# Surrogate-model predictions for real and hypothetical materials (not first-principles results)

ML-r²SCAN run on Ga4Co5Cu3Ir6Ru2 (P4/nmm, tetragonal) (remark: probably metallic, and in good metals electrons carry most of the heat) finished: amorphous limit of the lattice thermal conductivity = 1.06 W m-1 K-1
ML-r2SCAN+rVV10 run on In(101)/MoO2(100) (tugarinovite structure) interface finished: metal–substrate distance = 2.05 Å